1. Ca21HgSn6Te28 [R-3], La on Hg's site: ML-r²SCAN+rVV10 with HSE06 band edges (remark: further charges may be stable) E(0/+) - E_VBM 1.13 eV
2. Hf2Si/O-terminated diamond(100) interface: ML-r²SCAN with HSE06 band edges (remark: this method failed a lab check) n-type Schottky barrier 2.88 eV
3. PdSn3/AlN(0001) interface: ML-r2SCAN areal energy density of the interface 1.76 J m⁻²
4. monoclinic GdAgLiCl5 [C2/c]: ML-r²SCAN+rVV10 predicted band gap 3.23 eV